{"formula": "TiAs₂Al", "sg": "No. 119", "xc": "ML-r2SCAN meta-GGA", "absorption cross section per unit volume of a small sphere in water from 700 to 1350 nm [μm²/μm³]": 4.85}
{"formula": "V₂Mn₃Ga", "sg": "No. 65", "xc": "ML-r2SCAN meta-GGA", "absorption cross section per unit volume of a small sphere in water from 700 to 1350 nm [μm²/μm³]": 4.95}
{"formula": "TiCrSn4", "sg": "I4/mcm", "xc": "ML-r2SCAN meta-GGA", "absorption cross section per unit volume of a small sphere in water from 700 to 1350 nm [μm²/μm³]": 3.83}
{"formula": "AlNiIrPt₉", "sg": "No. 160", "xc": "ML-r2SCAN meta-GGA", "absorption cross section per unit volume of a small sphere in water from 700 to 1350 nm [μm²/μm³]": 2.67}